Properties predicted by machine learning.

[ML-HSE06 with spin–orbit coupling] AlₓGa₁₋ₓSb (x = 0.3125)/InₓAl₁₋ₓSb (x = 0.1875) heterostructure grown on Al₀.₅Ga₀.₅Sb(001) (remark: this method failed a lab check): conduction band discontinuity ΔEc (positive if higher in the second layer) = 0.3 eV
[ML-HSE06 with spin-orbit coupling where it matters] orthorhombic C₁₀H₆Br₂ (Pnma, #62): me* = 2.8 m_e
[ML-r2SCAN meta-GGA] BaZr in contact with a-ZrO₂ (remark: a learned potential made the glass): work of adhesion Wad for rigid separation = 2.9 J/m2
[ML-r2SCAN meta-GGA] crystalline TaWN₂ in contact with a-HfO₂ (remark: a learned potential made the glass; this method failed a lab check): metal gate effective work function = 4.6 eV
[an ML model of a learned potential] amorphous SiTaOx (Si:Ta = 69:31): density (d) = 3.7 g/cm^3
[ML-r²SCAN with HSE06 band edges] LaNbO4 (I41/a), Mg on La's site, in the growth that favours it most (remark: further charges may be stable): formation energy for EF in the middle of the band gap = 1.0 eV
[ML-r²SCAN+rVV10] orthorhombic Fe₃C(110) on top of rutile NiO₂(110) (remark: this method failed a lab check): ideal work of separation = 3.8 J/m2
[ML-r2SCAN meta-GGA] rhombohedral In₃Ni₂Zn (R3̄m, #166): modulus of elasticity in shear = 48 GPa
[ML-r²SCAN+rVV10] Au(001)/NaCl(110) (remark: this method failed a lab check): ideal work of separation = 0.5 J/m2
[ML-r²SCAN+rVV10] monoclinic GeH₄ (111) surface (C2/c, #15): specific surface energy = 0.1 J/m2
[ML-r2SCAN meta-GGA] hexagonal Al₂LaPt₃ (P6/mmm, #191): ħω_p = 5.6 eV
[ML-r²SCAN+rVV10 with HSE06 band edges] P-3m1 Ge2Sb2Te5(0001) on F-43m BN(110): valence band discontinuity ΔEv (positive if higher in the film) = 3.3 eV
[ML-r2SCAN meta-GGA] orthorhombic Ba₄In₄Se₉Sr (Fddd, #70): electronic contribution to the dielectric constant = 6.3
[ML-r²SCAN+rVV10] monolayer arsenene on NbN(100): work of adhesion W_adh for rigid separation = 1.4 J/m2
[ML-r²SCAN and r²SCAN+rVV10] monoclinic AsCs₂LiMgSe (C2/m, #12): static relative permittivity = 10
[ML-r²SCAN+rVV10] orthorhombic Al₂O₅Zr (211) surface (Pbam, #55): VBM depth below vacuum = 7.0 eV
[ML-HSE06 hybrid DFT] rhombohedral ordered AlAs₀.₅Sb₀.₅ (R3m, #160), Co_As defect (remark: further charges may be stable): E(0/1−) - E_VBM = 0.2 eV
[ML-HSE06 hybrid DFT] orthorhombic Ge₅H₆I₂O₂ (Ibam, #72): estimated VBM–CBM gap = 2.7 eV
[ML-r²SCAN+D3] amorphous As–Sb–Te (18 at.% As, 12 at.% Sb and 70 at.% Te) (remark: a learned potential made the glass): formation energy = 0.1 eV atom⁻¹
[ML-r²SCAN+rVV10] amorphous Ga–Te–Se (21 at.% Ga, 8 at.% Te and 71 at.% Se) (remark: a learned potential made the glass): Young modulus = 20 GPa
[ML-r²SCAN+rVV10] 2L-Sb₃Te₄ (remark: this method failed a lab check): W_sep = 0.35 J/m2
[ML-RPBE] hexagonal AlGePd₆Sn (112̄1) surface (P6̄, #174): RPBE ΔE_ads(*O) = 0.5 eV
[ML-r2SCAN meta-GGA] tetragonal AlCu₂Y₂ (P4/mbm, #127): ħω_p = 4.0 eV
[ML-r2SCAN meta-GGA] tetragonal Ag₅Cd₁₀Li₄Pb₅ (I4/mmm, #139): ħω_p = 4.9 eV
[ML-HSE06 hybrid DFT] tetragonal ordered Mg₀.₅Hg₀.₅Se (102) surface (I4̄2d, #122), from the bulk band edges: VBM depth below vacuum = 6.4 eV
[ML-r2SCAN meta-GGA] hexagonal Co (P6₃/mmc, #194), dilute Ga solute: dissolution energy from the elemental solute = -0.4 eV
[ML-HSE06 hybrid DFT] rhombohedral Bi₂HgTe₄ (R3̄m, #166), Teᵢ defect (remark: further charges may be stable): E(1+/0) - E_VBM = 0.4 eV
[ML-r²SCAN+rVV10 with HSE06 band edges] ML GaSe supported on Os(0001) (remark: this method failed a lab check): electron barrier height = 0.9 eV
[ML-r2SCAN meta-GGA] tetragonal NbO₆ScSi (P4₂nm, #102): static relative permittivity = 28
[ML-HSE06 hybrid DFT] NaCuNb2S4 (P3m1): estimated VBM–CBM gap = 0.7 eV
[ML-r²SCAN on a learned potential's paths] Ba3Sc4SbO8 (Imm2), O migration by the interstitial mechanism, path: the easiest: migration barrier = 0.9 eV
[ML-HSE06 hybrid DFT] HfS2 (P63/mmc), U on Hf's site (remark: further charges may be stable): E(0/1−) - E_VBM = 1.1 eV